Machine-learning estimates, not calculations

According to surrogate HSE06, the O_C substitutional defect as a nearest neighbour of F at an interstitial site in 3C-SiC has a complex binding energy with E_F at the valence band's top of 1.14 eV.
According to surrogate HSE06, the Mo_Ga-Li_i pair in wurtzite GaN (P63mc) has a binding energy with the Fermi level at the conduction band's bottom of 0.41 eV.
At the ML-HSE06 level, Lu substituting for Hf with P at a site normally held by O as its nearest neighbour in monoclinic HfO2 (P21/c) (remark: shallow levels aren't counted) shows a +6/+4 level, VBM-referenced of 1.36 eV.
According to estimated HSE06, the -1 state of vacancy-assisted Sc on Ca sites (with V_Ca) in CaF2 (Fm-3m) (fluorite-type) has an activation energy for migration of 2.37 eV.
At the estimated HSE06 level, Pd migration by the interstitial mechanism in Ga2O3 (C2/m) (β-phase, charge +4) shows an energy barrier for diffusion (excluding formation) of 1.5 eV.
At the ML-HSE06 level, platinum migration by the interstitial mechanism in GaSb (F-43m) (zinc-blende, charge 0) shows a migration barrier of 0.56 eV.
According to ML-HSE06, an O vacancy paired with a Cu interstitial in bixbyite Sc2O3 (remark: shallow levels aren't counted) has a ε(+2/+1) measured down from the conduction band edge of 2.56 eV.
According to ML-estimated r2SCAN, mobile interstitial Se in charge state -2 in SiO2 (P3221) (α-quartz) has a kinetic barrier to long-range diffusion of 0.49 eV.